monoclinic LaMg$_3$Al$_4$Bi$_6$As (No. 9)
functional: ML-r2SCAN+rVV10
shear modulus of elasticity: 22 GPa

Ti3AsNH (Cmcm)
functional: ML-r2SCAN
predicted band gap E$_g$: 0.0 eV